| Formula | Symmetry | Case | Method | Remark | Result |
|---|---|---|---|---|---|
| Ac6 Fe4 Ni8 O39 Y12 | Cc | - | ML-HSE06, on the structure from r2SCAN+U | - | ε_∞ 4.50 |
| C3 Ga3 Mo4 Sc2 | C2/c | - | ML-r²SCAN | - | intraband plasma frequency 2.28 eV |
| monolayer WS2 on Rh(111) | - | - | ML-r2SCAN+rVV10 with HSE06 band edges | this method failed a lab check | E_c − E_F at the interface 0.94 eV |
| SrSn2As2(0001)/ZnTe(110) stack, lattice match 2 | - | - | ML-r2SCAN+rVV10 with HSE06 band edges | this method failed a lab check | E_c − E_F at the interface 0.81 eV |
| Na2 O1 Pd1 S2 | P2_1/c | - | ML-r2SCAN+rVV10 | - | shear modulus 19.8 GPa |
| Ag1 Ir2 Y2 | Immm | - | ML-r²SCAN | - | K_0 127 GPa |
| Te-Sb-Se-Ge glass (28 at.% Sb, 28 at.% Se and 9 at.% Ge, balance Te) | - | - | ML-r²SCAN | a learned potential made the glass | total dielectric constant (electronic + ionic) 30.4 |
| Ga-Ta-Sn-O glass (cation ratio Ga:Ta:Sn = 86:8:6) | - | - | ML-r2SCAN+rVV10 | a learned potential made the glass | density (d) 5.69 g/cm³ |
| F6 Pd1 Zn1 | R-3 | at T = 300 K | ML-r2SCAN+U | - | isotopically pure lattice thermal conductivity 7.5 W/mK |
| Hf21.9Ba9.1Si7Zr3.3O29.4N29.4 glass | - | - | ML-r2SCAN+rVV10 | a learned potential made the glass | density (d) 7.23 g/cm³ |
| Ga3 O18 Sc3 Ti16 | I4/mcm | - | ML-r²SCAN | - | shear modulus 107 GPa |
| ordered Sn0.125Ge0.875H2 | R-3 | - | ML-r2SCAN+rVV10 | - | formation energy 0.13 eV/atom |
| Cs2 F12 Ga3 Mg1 | Pn-3m | - | ML-r²SCAN | - | K_0 84 GPa |
| amorphous Hf72Sr28 oxynitride with 20% N | - | - | ML-r2SCAN+rVV10 | a learned potential made the glass | tensile modulus 111 GPa |
| C2/m As2Te3(100) on P-4m2 InGaP2(001) [zincblende (100)] | - | - | ML-r2SCAN+rVV10 with HSE06 band edges | - | hole barrier from As2Te3 into InGaP2 -0.21 eV |
| KBeP3O9 | P212121 | (001) surface | ML-r²SCAN | - | IP 7.59 eV |
| Cl8 Cu1 Ga2 | P2_1/c | - | ML-HSE | - | predicted band gap 2.92 eV |
| As1 Cr1 O6 V1 | P2_1 | - | ML-r2SCAN+U | without LO-TO splitting | highest-frequency Γ mode without LO–TO splitting 819 1/cm |
| Cs2 F6 Pt1 | P-3m1 | (0001) facet | ML-r²SCAN | - | IP 6.16 eV |
| BaCa3Ni4 | Cm | - | ML-r²SCAN | - | intraband plasma frequency 2.40 eV |
| Ag1 Ga1 Ge1 S4 | I-4 | V_S | ML-DD-RSH-CAM | further charges may be stable | acceptor ionization energy (-1/0) 2.50 eV |
| As1 Bi1 Sb3 Si3 Te12 | P1 | - | ML-r2SCAN+rVV10, from the Fermi surface | - | average Drude plasma frequency 1.47 eV |
| USeO5 | Pbcm | - | ML-r2SCAN+rVV10 | - | m_e* 27.7 m₀ |
| Ba2ZrScTi4Te5Se6 | C2/m | - | ML-r2SCAN+rVV10 | - | predicted band gap 0.00 eV |